Rh$_4$As$_3$ (Pnma, #62) by ML-r²SCAN => shear elastic modulus 57 GPa
V$_2$PtN (R$\bar{3}$m, #166) by ML-GGA-PBEsol => shear elastic modulus 131 GPa
Ge$_2$P$_2$S$_7$ (P2$_1$/c, #14) by ML-r2SCAN+rVV10 => shear elastic modulus 8.0 GPa
TiSi$_2$As$_2$Sb$_2$ (P$\bar{6}$, #174) by ML-r2SCAN+D4 => shear elastic modulus 28.4 GPa
Li$_2$BeCl$_4$ (I$\bar{4}$2m, #121) by ML-r²SCAN => shear elastic modulus 7.3 GPa
YTi$_2$Al$_5$ (I4/mmm, #139) by ML-r²SCAN => shear elastic modulus 73 GPa
ThHf$_2$Fe$_9$ (R$\bar{3}$m, #166) by ML-r²SCAN => shear elastic modulus 76 GPa
LiIn$_2$Al$_3$S$_8$ (Imm2, #44) by ML-r2SCAN+rVV10 => shear elastic modulus 34.8 GPa
TcPd3 (I4/mmm) by ML-r²SCAN => shear elastic modulus 86 GPa
Zr$_3$TaNb$_5$Ir$_3$Rh$_3$ (I4mm, #107) by ML-r²SCAN => shear elastic modulus 72 GPa
Zr6Co5Rh (Cmmm) by ML-r²SCAN => shear elastic modulus 65 GPa
LaCoC$_2$ (P2$_1$/m, #11) by ML-r²SCAN => shear elastic modulus 78 GPa
SrPbIn$_2$Ge$_8$N$_{14}$ (P1, #1) by ML-r²SCAN => shear elastic modulus 73 GPa
BaTa$_4$Cu$_3$O$_{12}$ (Pmm2, #25) by ML-GGA-PBEsol => shear elastic modulus 83 GPa
Ca$_9$In$_{10}$Si$_{12}$O$_{48}$ (F222, #22) by ML-r²SCAN => shear elastic modulus 63 GPa
BaLa2Tb9In6 (Pm) by ML-r²SCAN => shear elastic modulus 26.1 GPa